Approximate values: calculated results with some random noise added.

The approximate r2SCAN meta-GGA functional places the vacancy formation energy (VFE) for diffusion of Ir-site Ge via Ir vacancies in Ir at about 1.8 eV.
Approximate HSE06 hybrid DFT | the N–Cu complex (N(O)–Cu(i)) in alpha-quartz SiO2 | binding energy Eb for neutral defects (isolated defects minus complex) | about 4.61 eV
The metastable (-/2-) charge transition level below the CBM for Al on Zn's site next to a vacancy of Ga in InGaZnO4 (P2/m, an ordered alloy) (remark: Al_Zn–v_Ga(-2) can rearrange into a lower defect; Al_Zn–v_Ga can rearrange into a lower defect), according to approximate HSE06 hybrid DFT, is about 1.61 eV.
The migration barrier in all three dimensions that approximate HSE06 hybrid DFT assigns to Ca migration by the interstitial mechanism in SiC (F-43m, 3C, charge +2) is about 1.84 eV.
Within the approximate r2SCAN meta-GGA approximation, the E(solute at interface) − E(solute in bulk AlAs) for a substitutional Si impurity (Al or Ga site) at the AlAs/GaAs(001) interface (1.56×10¹⁴/cm²) takes the value -0.06 eV.
The predicted binding energy Eb for neutral defects (isolated defects minus complex) for Li on Mg's site next to interstitial H in MgO (Fm-3m), using approximate HSE06 hybrid DFT, is about 6.7 eV.
Based on approximate r²SCAN (VASP, relaxed, spin orbit: False), the impurity segregation energy from the bulk for In substituting for Si in plane 4 (site 4, 4 Si neighbors) at the a-Ti0.50Si0.50/Si interface, sample 1 is estimated at about -0.64 eV.
Within approximate r2SCAN meta-GGA, the metastable (+/0) charge transition level above the VBM for the B–C complex (B(C)–C(i)) in 4H-SiC (remark: B_C–C_i(+1) has rearranged away from the named sites) comes to 2.90 eV.
For CsICl2(01-12) deposited on CuAlTe2(103), the interface separation energy at the approximate r²SCAN+rVV10 level of theory is about 0.47 J m⁻².
As for an Y2Ti2O7(110)/GeS(001) heterostructure, the conduction-band edge of Y2Ti2O7 above that of GeS with approximate r²SCAN+rVV10 with HSE06 band edges comes out at about -1.5 eV.
As for boron substituted for germanium or silicon at the interface of Ge grown on Si(001) (0.84×10¹⁴/cm²), the E(impurity at interface) − E(impurity in bulk Ge) with approximate r2SCAN meta-GGA comes out at 0.05 eV.
The entry for crystalline Hf on top of a-HfO2 (remark: a learned potential made the glass; doubtful) records the approximate r²SCAN with HSE06 band edges p-type Schottky barrier height as 4.16 eV.
The value we adopt for the approximate HSE06 hybrid DFT metastable (2+/+) charge transition level below the CBM of the Al–N complex (Al(Sc)–N(O)) in cubic Sc2O3 (Ia-3) is 3.73 eV.
